Surrogate-model predictions

monoclinic HfO2 (space group P21/c), Sr on the Hf site paired with a Mn interstitial
functional: ML-predicted HSE06
binding energy (positive if they attract) (between neutral defects): 5.15 eV